Estimated by a model fitted to DFT

ML-r2SCAN run on Ga2O3, Ta(i)^+2, β-phase finished: activation energy for migration = 1.16 eV
estimated r2SCAN run on InGaAs2, interstitially diffusing Se [0], ordered zinc-blende finished: migration energy = 0.56 eV
estimated r2SCAN run on SiGe in F-43m, Al migration by the interstitial mechanism, ordered zinc-blende, charge +3 finished: kinetic barrier to long-range diffusion = 1.08 eV
ML-estimated r2SCAN run on BN, Ge on the B site paired with a B vacancy in the -2 charge state, zinc-blende finished: migration barrier = 3.58 eV